Learned estimates of DFT results for possibly hypothetical materials:

Calculations on a Sm3ThN4(100) slab (Pm-3m, cubic) with ML-r²SCAN yield an adsorption energy of H by r2SCAN of -0.4 eV.
With ML-r²SCAN, we obtain for a Ta3Mg(010) slab (Cmcm, orthorhombic) a work function of 3.7 eV.
With ML-r2SCAN+rVV10, we obtain for amorphous (HfO2)0.374(La2O3)0.17(TiO2)0.234(ZrO2)0.222 (remark: a learned potential made the glass) a density of 6.7 g/cm³.
Calculations on BaMgThTiO6 (Pc, monoclinic) with ML-r²SCAN yield a static permittivity of 34.
With ML-r²SCAN, we obtain for BaAuIn2B (I4mm) a bulk modulus of 63 GPa.
Calculations on Ga4AsN3 (P-43m, cubic) with ML-r2SCAN, quasi-harmonic to first order yield a mean linear thermal expansion at 300 K by r2SCAN of 5 10⁻⁶/K.
Calculations on Ca3Te2Se (I4/mmm) with ML-r2SCAN+rVV10 (remark: without LO-TO splitting) yield a top optical phonon of 209 cm-1.
With ML-r²SCAN, we obtain for Li4SrBi2 (R-3m, rhombohedral) an electronic permittivity by r2SCAN of 9.
With an ML model of a learned potential, we obtain for Si0.61Ta0.36Y0.03Ox glass a density of 4.0 g/cm³.
With ML-r2SCAN+rVV10, we obtain for Pb (111) deposited on AlF3 (10−10) (rhombohedral trifluoride structure) (remark: this method failed a lab check) a work of separation of 0.2 J/m².
With ML-r2SCAN+rVV10 with HSE06 band edges, we obtain for R-3m KLuS2(0001) on C2/m BiS2(10-1) a valence offset (film less substrate) of 0.7 eV.
With ML-r2SCAN+rVV10 on a learned potential's paths, we obtain for Vac_{Mg} migration in Ba2MgSb2 (Ibam, orthorhombic) (ion charge: 2, path: the easiest) a migration barrier of 1.2 eV.
Calculations on amorphous Si0.73Ta0.27O1.948N0.124 with ML-HSE06 (remark: a learned potential made the glass) yield a predicted gap with tail states of 4.3 eV.
With ML-r2SCAN+rVV10, we obtain for K2PoPdS (C2/c, monoclinic) a mean lattice thermal conductivity with one isotope of each element at 300 K by the Boltzmann equation in r2SCAN of 1.3 W/(m K).
With ML-DD-RSH-CAM, we obtain for La replacing Sr (La_{Sr}) in monoclinic SrAl2O4 (remark: further charges may be stable) a transition level above valence band (+1/0) of 7.1 eV.
With ML-r²SCAN, we obtain for SrPbCdO4 (P2/m, monoclinic) a predicted band gap of 1.2 eV.
Calculations on Hg3ZnS4 (Pmn21) with ML-r2SCAN+rVV10 yield an energy of formation of -0.4 eV/atom.
Calculations on amorphous Ta61Al14Zn13Ti12 oxide with ML-r2SCAN with HSE06's shift (remark: a learned potential made the glass; this method failed a lab check) yield a predicted Tauc gap of 4.5 eV.
With ML-r²SCAN, we obtain for La2MnPtN (P4/mmm) a plasma frequency of 3.3 eV.
With ML-HSE06+SOC, we obtain for the GaAs0.6875Sb0.3125/In0.5Ga0.5As heterojunction on a (110) Cd0.25Mg0.75Se substrate (remark: this method failed a lab check) an electron barrier from the first layer into the second of -0.2 eV.
Calculations on a HfGeP6S18(001) slab (I41/a, tetragonal) with ML-r²SCAN yield an ionization energy of 6.4 eV.
With ML-r2SCAN, quasi-harmonic to first order, we obtain for YTiSnAs6 (Cmmm) a mean linear thermal expansion at 300 K by r2SCAN of 13 10⁻⁶/K.
Calculations on amorphous (La2O3)0.63(Sc2O3)0.37 with an ML model of a learned potential yield a density of 5.3 g/cm³.
Calculations on a neutral Fe vacancy defect (Vac_{Fe}) in Ti3Fe2Si3 (Cmcm, orthorhombic) (Fe-rich chemical potentials) with ML-r²SCAN yield a defect formation energy of 1.4 eV.